## kesterite Ag<sub>2</sub>ZnSiSe<sub>4</sub>, Al at the Zn position, at the chemical potential limit most favorable to the defect
ML-r2SCAN with HSE06 band edges results
remark: further charges may be stable
defect formation energy with E<sub>F</sub> halfway between the VBM and CBM: 0.39 eV

## Ca<sub>3</sub>InGaAs<sub>4</sub> [No. 2], As antisite on the Ga site, at the chemical potential limit most favorable to the defect
ML-r2SCAN with HSE06 band edges results
remark: further charges may be stable
defect formation energy with E<sub>F</sub> halfway between the VBM and CBM: 1.22 eV

## BiSbTe<sub>3</sub> [No. 166], Cu at the Te position
an ML model of the study of a defect (r2SCAN, against HSE06's band edges, with one trapped carrier's self-interaction removed) results
remark: further charges may be stable
defect formation energy at mid-gap under the most favorable growth conditions: 1.22 eV

## Cs<sub>2</sub>V<sub>3</sub>Cu<sub>6</sub>GeTe<sub>12</sub> [No. 40], Cu vacancy, at the chemical potential limit most favorable to the defect
ML-r2SCAN with HSE06 band edges results
remark: further charges may be stable
defect formation energy with E<sub>F</sub> halfway between the VBM and CBM: 0.29 eV

## Cs<sub>6</sub>Nd<sub>6</sub>Po<sub>3</sub>O<sub>11</sub>F<sub>14</sub> [No. 63], O vacancy, at the chemical potential limit most favorable to the defect
ML-r2SCAN with HSE06 band edges results
remark: further charges may be stable
defect formation energy with E<sub>F</sub> halfway between the VBM and CBM: 1.71 eV

## SbB3O6 [P213], Sb vacancy, in the growth that favours it most
ML-r2SCAN with HSE06 band edges results
remark: further charges may be stable
defect formation energy with E<sub>F</sub> halfway between the VBM and CBM: 2.67 eV

## DyBi<sub>2</sub>O<sub>4</sub>I [No. 123], Bi antisite on the Dy site, at the chemical potential limit most favorable to the defect
ML-r2SCAN with HSE06 band edges results
remark: further charges may be stable
defect formation energy with E<sub>F</sub> halfway between the VBM and CBM: 0.04 eV

## ordered In<sub>0.25</sub>Al<sub>0.75</sub>As [No. 215], Ho at the Al position
an ML model of the study of a defect (r2SCAN, against HSE06's band edges) results
remark: further charges may be stable
defect formation energy at mid-gap under the most favorable growth conditions: 1.80 eV

## InAs [No. 186], Na interstitial
an ML model of the study of a defect (r2SCAN+rVV10, against HSE06's band edges) results
remark: further charges may be stable
defect formation energy at mid-gap under the most favorable growth conditions: 0.04 eV

## Pb2(PrO3)Br [P321], Zr on Pr's site, in the growth that favours it most
ML-r2SCAN with HSE06 band edges results
remark: further charges may be stable
defect formation energy with E<sub>F</sub> halfway between the VBM and CBM: 0.71 eV

## ordered Hg<sub>0.25</sub>Mg<sub>0.75</sub>S [No. 215], Ni interstitial
an ML model of the study of a defect (r2SCAN+rVV10, against HSE06's band edges) results
remark: further charges may be stable
defect formation energy at mid-gap under the most favorable growth conditions: 1.63 eV

## K<sub>2</sub>MgHfO<sub>4</sub> [No. 10], Na interstitial, at the chemical potential limit most favorable to the defect
ML-r2SCAN with HSE06 band edges results
remark: further charges may be stable
defect formation energy with E<sub>F</sub> halfway between the VBM and CBM: 1.81 eV